Machine-learning estimates, not calculations

At the surrogate r2SCAN+rVV10 level, a film of ThN(111) (Fm-3m) on La2O2Se(01-11) (P-3m1) (remark: this method failed a lab check: work of separation) shows a W_sep of 1.3 J/m².

At the surrogate r2SCAN+rVV10 level, a film of Cr3C2(001) (Pnma) on Ba2PdF6(100) (Cmce) (remark: this method failed a lab check: work of separation) shows a W_sep of 1.34 J/m².

According to surrogate r2SCAN+rVV10, a film of ScNi2(100) (Fd-3m) on SrZrN2(10-14) (R-3m) (remark: this method failed a lab check: work of separation) has a W_sep of 2.52 J/m².

According to surrogate r2SCAN+rVV10, a film of Pt6Si5(001) (P2_1/m) on MgB2(0001) (P6/mmm) has a W_sep of 3.68 J/m².

According to surrogate r2SCAN+rVV10, a film of SrSn2As2(0001) (R-3m) on CeO2(111) (Fm-3m) (remark: this method failed a lab check: work of separation) has a W_sep of 0.46 J/m².

According to surrogate r2SCAN+rVV10, a film of LiF(100) (Fm-3m) on ZnAs2(100) (P2_1/c) has a W_sep of 0.22 J/m².

According to surrogate r2SCAN+rVV10, a film of NbB(111) (Cmcm) on Pt(100) (Fm-3m) has a W_sep of 5.6 J/m².

At the surrogate r2SCAN+rVV10 level, a film of Ti5Se4(110) (I4/m) on W2C(010) (Pbcn) shows a W_sep of 2.72 J/m².

According to surrogate r2SCAN+rVV10, Im-3m Li(110) on I-4 Zr3Te(100) has a W_sep of 1.54 J/m².

According to surrogate r2SCAN+rVV10, I4/mmm NbGa3(101) on I-42d CuInTe2(110) (remark: this method failed a lab check: work of separation) has a W_sep of 1.44 J/m².

According to surrogate r2SCAN+rVV10, Zr(0001) on Zr-ended CaZrO3(010) (orthorhombic perovskite structure) (remark: this method failed a lab check: a work of adhesion's change between two substrates) has a W_sep of 2.13 J/m².

At the surrogate r2SCAN+rVV10 level, a film of CuAlSe2(110) (I-42d) on RbSmO2(10-14) (R-3m) shows a W_sep of 0.9 J/m².